Estimates for ideal, clean interfaces

the Ti5Se4(100)/Ni(110) interface was studied in ML-r²SCAN+rVV10, where its work of separation equals 2.91 J/m².
P63/mmc Re(10-10) on Pm-3m RbCaF3(100) was studied in ML-r²SCAN+rVV10 (remark: this method failed a lab check: work of separation), where its work of separation equals 0.82 J/m².